## RbTeH (R3m, rhombohedral)
ML-HSE06+D3 results
predicted electronic band gap: 2.94 eV

## Cu4As2Se (R-3m, rhombohedral)
ML-r2SCAN+rVV10 results
shear elastic modulus: 17.1 GPa

## Al2GeS4 (Pnma, orthorhombic)
ML-r2SCAN+rVV10 results
E_form: -0.92 eV per atom

## (10-14)-oriented CaIn2Sb2P6O24 surface (R-3, rhombohedral), from the bulk band edges
ML-r2SCAN+U results
VBM depth below vacuum: 8.15 eV